| formula | space group | method | result |
|---|---|---|---|
| Cu2TeI6 | Pc | ML-DD-r2SCANH with spin-orbit coupling | Eg^dir − Eg (DD-r2SCANH) 0.056 eV |
| manganese nickel nitride (MnNi6N) | R-3 | ML-r2SCAN | maximum local magnetic moment 3.51 μB |